Rough figures, taken from calculations and perturbed at random.

The approximate r2SCAN+rVV10 unrelaxed work of separation for monolayer PtS2 on Co(0001) is 1.47 J/m².
Next is 1L SnS contacted by NiAl (110), where approximate r2SCAN+rVV10 puts the unrelaxed work of separation at about 0.51 J/m².
The unrelaxed work of separation obtained with approximate DFT (r2SCAN) for the Al$_2$O$_3$–largely disordered Zr$_3$Ni interface, with 7 O/nm² at the interface (remark: a learned potential made the glass) is about 3.25 J/m².
Here the unrelaxed work of separation for the HfSiO$_4$–PbPt interface (remark: a learned potential made the glass) is given by approximate DFT (r2SCAN) as about 0.37 J/m².
In approximate r2SCAN+rVV10, the unrelaxed work of separation associated with monolayer PdSe2 on ZrSiSe is about 0.5 J/m².
The approximate DFT (r2SCAN) value of the unrelaxed work of separation for the HfO$_2$–Re$_3$Zr interface (remark: a learned potential made the glass) is about 2.61 J/m².
In this work, the unrelaxed work of separation for crystalline Ag3Ni on amorphous ZrO2 with 2 O/nm² between them (remark: a learned potential made the glass) at the approximate DFT (r2SCAN) level is about 1.81 J/m².
The unrelaxed work of separation that approximate DFT (r2SCAN) assigns to the ZrO$_2$–crystalline Ta$_3$NbC$_4$ interface, with 2 O/nm² at the interface (remark: a learned potential made the glass) is 3.8 J/m².
In this work, the unrelaxed work of separation for 1L SnSe contacted by AuAl$_2$ (111) (remark: the sheet didn't stay whole) at the approximate r2SCAN+rVV10 level is 1.1 J/m².
For reference, the approximate DFT (r2SCAN) unrelaxed work of separation for the HfO$_2$–crystalline CuIr interface (remark: a learned potential made the glass) is about 1.52 J/m².
The approximate DFT (r2SCAN) result for the unrelaxed work of separation of the ZrO$_2$–crystalline Zr$_3$MoN$_4$ interface, with 2 O/nm² at the interface (remark: a learned potential made the glass) is about 5.00 J/m².
Evaluating the unrelaxed work of separation for 1L GaSe contacted by VS$_2$ with approximate r2SCAN+rVV10 gives about 0.44 J/m².
Checked the approximate DFT (r2SCAN) unrelaxed work of separation for the Al$_2$O$_3$–largely disordered AlHf interface, with 4.5 O/nm² at the interface (remark: a learned potential made the glass) and got about 2.30 J/m².
Using approximate DFT (r2SCAN), we find that the unrelaxed work of separation for the ZrO$_2$–largely disordered LaMo interface, with 2 O/nm² at the interface (remark: a learned potential made the glass) is 3.9 J/m².
